Compound & Space group & Functional & Highest plasma frequency [eV] \\
\hline
Au₂P₃ & R3̄m & ML-r2SCAN+rVV10 & 5.2 \\
Sn₂Sc₅ & C2/c & ML-r²SCAN & 1.8 \\